Crystal, Functional, Remark, Result
a-Te₄₇Se₃₀Sb₁₇Si₆, ML-r2SCAN+D3, a learned potential made the glass, predicted band gap (tail states excluded) 1.1 eV
a-Al₂O₃-Ta₂O₅-SrO-SiO₂ (molar ratio 25.9:22.2:29.6:22.2), ML-r2SCAN meta-GGA, a learned potential made the glass, predicted E_gap (incl. tail states) 4.1 eV
amorphous Si12Ga6Ge7Se63S12, ML-HSE06 hybrid DFT, a learned potential made the glass, predicted band gap (tail states excluded) 2.4 eV
a-Al₂O₃-Sc₂O₃-Ta₂O₅-SiO₂ (molar ratio 37.8:30.6:11.7:19.8), ML-r2SCAN meta-GGA, a learned potential made the glass, predicted E_gap (incl. tail states) 4.1 eV
a-Si₀.₇₄Sr₀.₂Ta₀.₀₆O₁.₀₅N₀.₅₂, ML-HSE06 hybrid DFT, a learned potential made the glass, predicted E_gap (incl. tail states) 4.0 eV
amorphous Ge23Sb5Te57S15, ML-HSE06 hybrid DFT, a learned potential made the glass, predicted band gap (tail states excluded) 1.4 eV
a-Si₀.₅₉Al₀.₃₃Y₀.₀₈O₁.₃₁N₀.₃₃, ML-r2SCAN meta-GGA, a learned potential made the glass, predicted E_gap (incl. tail states) 3.7 eV
a-Ga₂₀Te₈₀, ML-HSE06 hybrid DFT, a learned potential made the glass, predicted band gap (tail states excluded) 1.3 eV
amorphous Si72Sc10Sr10Al8 oxynitride with 21% N, ML-r2SCAN meta-GGA, a learned potential made the glass, predicted E_gap (incl. tail states) 3.5 eV
amorphous As37Y35Al28 oxynitride with 31% N, ML-HSE06 hybrid DFT, a learned potential made the glass, predicted E_gap (incl. tail states) 3.8 eV
a-Si₀.₅₄Y₀.₃₇Ti₀.₀₉O₀.₉₁N₀.₆, ML-HSE06 hybrid DFT, a learned potential made the glass, predicted E_gap (incl. tail states) 3.5 eV
a-Te₅₅Ge₃₂Se₇Sb₅Ga₁, ML-r2SCAN+D3, a learned potential made the glass, predicted band gap (tail states excluded) 1.0 eV
"a-Y₂O₃-SiO₂-TiO₂ (28.1 mol% SiO₂ and 6.6 mol% TiO₂, balance Y₂O₃)", ML-HSE06 hybrid DFT, a learned potential made the glass, predicted E_gap (incl. tail states) 4.9 eV
a-Se₇₅Sb₁₃Si₁₂, ML-r2SCAN+D3, a learned potential made the glass, predicted band gap (tail states excluded) 1.5 eV
amorphous Ge38Si16Sb4Te30S12, ML-r2SCAN+D3, a learned potential made the glass, predicted band gap (tail states excluded) 1.2 eV
a-Al₀.₆₃Ge₀.₃₇O₁.₀₆N₀.₄₁, ML-r2SCAN meta-GGA, a learned potential made the glass, predicted E_gap (incl. tail states) 2.9 eV
amorphous Si6Ga3Se91, ML-r2SCAN+D3, a learned potential made the glass, predicted band gap (tail states excluded) 1.6 eV
a-Si₀.₅₅Mg₀.₄Ti₀.₀₅O₁.₀₁N₀.₃₉, ML-r2SCAN meta-GGA, a learned potential made the glass, predicted E_gap (incl. tail states) 2.6 eV
amorphous Mg71Si19Sr10 oxide, ML-r2SCAN meta-GGA, a learned potential made the glass, predicted E_gap (incl. tail states) 3.8 eV
amorphous Al80Si20 oxide, ML-r2SCAN meta-GGA, a learned potential made the glass, predicted E_gap (incl. tail states) 4.3 eV
a-MgO-Sc₂O₃-SiO₂ (molar ratio 64:12.4:23.6), ML-HSE06 hybrid DFT, a learned potential made the glass, predicted E_gap (incl. tail states) 5.2 eV
a-Se₃₆Ge₂₈As₂₅Si₁₁, ML-r2SCAN+D3, a learned potential made the glass, predicted band gap (tail states excluded) 1.4 eV
amorphous Si48Al46Y6 oxide, ML-HSE06 hybrid DFT, a learned potential made the glass, predicted E_gap (incl. tail states) 5.7 eV
a-Si₀.₈₃Sc₀.₁₇O₁.₆₇N₀.₁₆, ML-r2SCAN meta-GGA, a learned potential made the glass, predicted E_gap (incl. tail states) 3.8 eV
amorphous Si47Se53, ML-r2SCAN+D3, a learned potential made the glass, predicted band gap (tail states excluded) 2.0 eV
amorphous Sc48Se30Al22 oxynitride with 9% N, ML-HSE06 hybrid DFT, a learned potential made the glass, predicted E_gap (incl. tail states) 4.2 eV
a-SiO₂-Ta₂O₅ (molar ratio 83.7:16.3), ML-r2SCAN meta-GGA, a learned potential made the glass, predicted E_gap (incl. tail states) 4.2 eV
amorphous Si41Al37Y22 oxide, ML-r2SCAN meta-GGA, a learned potential made the glass, predicted E_gap (incl. tail states) 4.6 eV
amorphous Si52Dy39Ta9 oxide, ML-r2SCAN meta-GGA, a learned potential made the glass, predicted E_gap (incl. tail states) 4.3 eV
amorphous S36Te64, ML-HSE06 hybrid DFT, a learned potential made the glass, predicted band gap (tail states excluded) 1.3 eV
a-Ge₀.₄₂Al₀.₃₄Mg₀.₂₄O₁.₂₄N₀.₂₄, ML-HSE06 hybrid DFT, a learned potential made the glass, predicted E_gap (incl. tail states) 3.9 eV
amorphous As26Ga19Se55, ML-r2SCAN+D3, a learned potential made the glass, predicted band gap (tail states excluded) 1.6 eV